# Estimates from a network trained on simulations for materials that may not exist (not first-principles results)

compound & theory & remark & result \\
\hline
Pnma Ni2Si(001) on Aea2 Si2CN4(100) & ML-r²SCAN+rVV10 & this method failed a lab check & work of separation 1.7 J/m² \\
TiSiScOx glass (Ti:Si:Sc = 64:22:14) & an ML model of a learned potential & - & density 3.7 g/cm³ \\